Surrogate-model predictions

crystal & functional & remark & work of separation (WoS) [J/m²] \\
\hline
NbAu2(11-20) [P6/mmm]/YScO3(100) [Pnma] junction & surrogate r2SCAN+rVV10 & this method failed a lab check: work of separation & 1.7 \\